Predictions of a model fitted to DFT for known or invented materials (not calculations).

## Pd₂SrTa₅ (Immm)
ML-r2SCAN results
interband ε2 (1 eV): 38.0

## As₂Ba₃O₁₄TeZn₃ (P321)
ML-r2SCAN results
predicted gap slope with log volume: -2.96 eV

## BaCu₂Sb₄Ta₅ (P6₃/mcm)
ML-r2SCAN results
magnetic moment: 0.000 μB per atom

## Y₂GeO₅ (yttrium oxyorthogermanate) (Pnma)
ML-r2SCAN results
strongest infrared line's intensity: 1024 km/mol

## CdGeO₃ (cadmium metagermanate) (R3c), Hᵢ defect
ML-HSE06 results
remark: further charges may be stable
transition level below conduction band (+1/0): 0.00 eV

## CdInPtS₄ (Imma)
ML-r2SCAN results
vibrational free energy (100 K): 30.9 meV/atom

## Ca₃Ni₃O₈Pd (R3̄m)
ML-r2SCAN+U results
electron mass (in the ab plane): 0.92 m_e

## GaNbO₄ (gallium niobate) (C2/m)
ML-r2SCAN results
minimum lattice thermal conductivity: 1.49 W/(m K)

## TiAuSn (P63mc)
ML-r2SCAN results
cohesive energy: 4.07 eV/atom

## CaCrInO₆ (P3̄1c)
ML-r2SCAN results
elastic constant (C13): 62 GPa

## Ga₂GeMgN₄ (I4̄2m)
ML-r2SCAN results
hole polaron mass: 1.28 m_e

## BaS₃SrZn (P1)
ML-r2SCAN results
hole density of states mass: 1.93 m_e